crystal & theory & free energy of segregation to grain boundaries [eV] \\
\hline
Pt(H) alloy at 850 K & ML-r2SCAN & -0.11 \\
Ta(Fe) alloy at 900 K & ML-r2SCAN & -0.92 \\
Cl impurity in HCP Co at T = 750 K & ML-r2SCAN & -1.10 \\
Al in Rh at 850 K & ML-r2SCAN & -0.17 \\